Neural-network predictions for real and hypothetical materials (not simulated directly)

Crystal	Space group	Case	Functional	Result
CsPb5AlO12	C2/m	-	ML-DFT-r2SCAN	volume 16 Å³/atom
monoclinic BaCaCoPIrO10	No. 4	-	ML-r2SCAN+U	electron mass (along c) 13 m_e
tetragonal Zr4In6Si2SnN2	No. 115	-	ML-DFT-r2SCAN	elastic constant (C12) 63 GPa
Ca2ZnCrN4	Pmn21	-	ML-DFT-r2SCAN	zero point energy 69 meV/atom
hexagonal AcMgPt2	No. 194	-	ML-DFT-r2SCAN	net moment 0.00 μB/atom
monoclinic KSc(SO4)2	No. 12	-	ML-r2SCAN shifted to the HSE06 gap	efficiency of an ideal solar cell 0.5 μm thick by direct absorption 0 %
tetragonal MgCa5P	No. 123	-	ML-DFT-r2SCAN	reflectance (650 nm) 52 %
cubic SrCaRu4	No. 216	-	ML-DFT-r2SCAN	reflectance (450 nm) 64 %
Ba6BeSn2O11	P21	-	ML-DFT-r2SCAN	net moment 0.00 μB/atom
pseudobrookite Sc2TiO5	-	at 300 K	ML-DFT-r2SCAN	isochoric heat capacity 2.5 MJ/(m³ K)
Fm-3m HfN(100)/I4/m Ti5Se4(110) stack	-	-	ML-r2SCAN+rVV10	contact potential -1.3 eV
tetragonal Ta3V2Ni11Pd4Pt3	No. 119	-	ML-DFT-r2SCAN	elastic constant (C66) 132 GPa